Neural-network predictions for materials that may not exist.

C15H12F2O2 (P-1) | ML-r²SCAN+rVV10 | valence-band separation Ev1 − Ev2 0.03 eV
P19H14N2 (P-1) | ML-r²SCAN+rVV10 | valence-band separation Ev1 − Ev2 0.06 eV
Ba3TeSe2 (Immm) | ML-r²SCAN+rVV10 | valence-band separation Ev1 − Ev2 0.00 eV
InPoBr (P4/nmm) | ML-r²SCAN+rVV10 | valence-band separation Ev1 − Ev2 0.00 eV
Si2H8B2F6LiNO (Cmcm) | ML-r²SCAN+rVV10 | valence-band separation Ev1 − Ev2 0.01 eV
In4S3 (Cmc21) | ML-r²SCAN+rVV10 | valence-band separation Ev1 − Ev2 0.22 eV
Ni2ScTaO6 (R3) | ML-DFT (r2SCAN) | valence-band separation Ev1 − Ev2 0.00 eV
Rb2ZnSnSe4 (I-42m) | ML-r²SCAN+rVV10 | valence-band separation Ev1 − Ev2 0.00 eV
Ba2SiS4 (P21/c) | ML-r²SCAN+rVV10 | valence-band separation Ev1 − Ev2 0.00 eV
Cs3TlAg6S5 (P31m) | ML-r²SCAN+rVV10 | valence-band separation Ev1 − Ev2 0.01 eV
In2GeS (P-1) | ML-r²SCAN+rVV10 | valence-band separation Ev1 − Ev2 0.05 eV
Ca4Al2Sb2Se3 (R-3m) | ML-DFT (r2SCAN) | valence-band separation Ev1 − Ev2 0.08 eV
NaBaYSe3 (P21/c) | ML-r²SCAN+rVV10 | valence-band separation Ev1 − Ev2 0.01 eV
P10H9ClB4S (P-1) | ML-r²SCAN+rVV10 | valence-band separation Ev1 − Ev2 0.04 eV
GeF4 (I-43m) | ML-r²SCAN+rVV10 | valence-band separation Ev1 − Ev2 0.00 eV
RbKC4N6 (C2/c) | ML-DFT (r2SCAN) | valence-band separation Ev1 − Ev2 0.00 eV
GaZrBr5 (C2/c) | ML-r²SCAN+rVV10 | valence-band separation Ev1 − Ev2 0.23 eV
Sr11SiH24Os2Cl6O5 (P-1) | ML-r²SCAN+rVV10 | valence-band separation Ev1 − Ev2 0.01 eV
Sr2GeO4 (I4/mmm) | ML-DFT (r2SCAN) | valence-band separation Ev1 − Ev2 0.10 eV
SnHgPbCl2O2 (R3) | ML-r²SCAN+rVV10 | valence-band separation Ev1 − Ev2 0.80 eV
Sr2Ta2O7 (Cmc21) | ML-DFT (r2SCAN) | valence-band separation Ev1 − Ev2 0.00 eV
Ba12Sr10W3O38 (P2/m) | ML-DFT (r2SCAN) | valence-band separation Ev1 − Ev2 0.00 eV
Ba4SnS5 (I41/a) | ML-r²SCAN+rVV10 | valence-band separation Ev1 − Ev2 0.71 eV
C2H8B2F6LiNO (Cmcm) | ML-r²SCAN+rVV10 | valence-band separation Ev1 − Ev2 0.00 eV